Estimated by a model fitted to DFT

According to ML-estimated r2SCAN+rVV10, Co(0001) on top of GaN(10−10) (wurtzite structure) (remark: this method failed its lab check) has a reversible work per unit area to separate the interface into two free surfaces of 2.4 J/m2.

At the ML-estimated r2SCAN+rVV10 level, the SiO2(001) [I-42d]/monoclinic Zn3Mo2O9(101) interface shows a work per unit area to separate the interface into two free surfaces of 1.3 J/m2.

At the ML-estimated r2SCAN+rVV10 level, the cubic ZnTe(110)/tetragonal AlInAs2(100) [zincblende (110)] interface shows a work per unit area to separate the interface into two free surfaces of 1.4 J/m2.

According to ML-estimated r2SCAN+rVV10, the cubic LuRh2(111)/α-B6O(0001) interface (remark: this method failed a lab check: work of separation) has a work per unit area to separate the interface into two free surfaces of 4.5 J/m2.

According to ML-estimated r2SCAN+rVV10, the cubic LaRu2(111)/body-centered cubic Nb(110) interface has a work per unit area to separate the interface into two free surfaces of 2.9 J/m2.

According to ML-estimated r2SCAN+rVV10, the tetragonal HfSiS(001)/cubic SrMg(110) interface has a work per unit area to separate the interface into two free surfaces of 1 J/m2.

According to ML-estimated r2SCAN+rVV10, the tetragonal TiAl(101)/AlB2-type ThNi2(0001) interface has a work per unit area to separate the interface into two free surfaces of 4.1 J/m2.

At the ML-estimated r2SCAN+rVV10 level, the cubic SrTl(110)/cubic AlAs(110) interface (remark: this method failed a lab check: work of separation) shows a work per unit area to separate the interface into two free surfaces of 1.3 J/m2.